Estimates from a network trained on simulations for known or invented materials (not calculations).

ML-r²SCAN gives the (100) surface of LaAlO3 in Pnma (from the bulk band edges) a valence band maximum below the vacuum level of 6.6 eV. ML-r²SCAN predicts that Ac12Ga12O35 in Pm has an elastic shear modulus of 78 GPa. ML-r²SCAN predicts that largely disordered Al₃Cu on an amorphous ZrO₂ substrate, interfacial oxygen 4.5 nm⁻² (remark: a learned potential made the glass) has an unrelaxed work of adhesion of 3.3 J/m2. ML-r2SCAN+U predicts that orthorhombic KV(HPO₃)₂ in Cmc2₁ has a me* of 5 m₀.